Properties predicted by machine learning for known or invented materials (not first-principles results):

compound & space group & case & theory & remark & result \\
\hline
monolayer PtTe₂ contacted by Pt₃Sn(111) & - & - & ML-r2SCAN+rVV10 with HSE06 band edges & this method failed a lab check & Schottky barrier Φn 0.86 eV \\
(1 0 2) tetragonal CoTh surface & I4₁/amd, #141 & - & ML-DFT-PBEsol & - & E_vac − EF 3.17 eV \\
monoclinic ClInS₄Sb₂ & C2/m, #12 & O-on-Cl substitution (O_Cl), in the growth that favours it most & ML-r2SCAN+rVV10 with HSE06 band edges & further charges may be stable & E_form (EF at midgap) 0.89 eV \\
(1 5 1) monoclinic Cu₂FSe surface & C2/m, #12 & - & ML-DFT-r2SCAN & - & γ_surf 0.25 J/m2 \\
Os3Pt on amorphous HfO2 & - & - & ML-DFT-r2SCAN & a learned potential made the glass; this method failed a lab check & effective workfunction Φ_eff 4.60 eV \\
monoclinic HfN₁₂Si₇ & Cm, #8 & - & ML-DFT-PBEsol & - & shear modulus G 95 GPa \\
Fm-3m ZrN(100) on P-4m2 HgCdTe2(100) [zincblende (110)] & - & - & ML-r2SCAN+rVV10 with HSE06 band edges & this method failed a lab check & Schottky barrier Φn -0.24 eV \\
rhombohedral CuHfO₃ & R-3, #148 & - & ML-r2SCAN+U and HSE06 & - & ε∞ 4.32 \\
Hg₀.₃₇₅Cd₀.₁₂₅Mg₀.₅Te/In₀.₁₂₅Al₀.₇₅Ga₀.₁₂₅Sb on a (001) CdTe substrate & - & - & ML-HSE06+SOC & this method failed a lab check & conduction band offset Ec(In₀.₁₂₅Al₀.₇₅Ga₀.₁₂₅Sb) − Ec(Hg₀.₃₇₅Cd₀.₁₂₅Mg₀.₅Te) 0.35 eV \\
orthorhombic Sb₄Sr₁₁Te₅ & Fmm2, #42 & Sr vacancy defect (Vac_Sr), in the growth that favours it most & ML-r2SCAN with HSE06 band edges & further charges may be stable & E_form (EF at midgap) 1.21 eV \\
orthorhombic Ba₃CaSe₄ & Cmmm, #65 & - & ML-r2SCAN+rVV10 & - & hole effective mass mp* 0.82 m0 \\
Hf2Si on AlAs(001) & - & - & ML-r2SCAN with HSE06 band edges & this method failed a lab check & Schottky barrier Φn 0.75 eV \\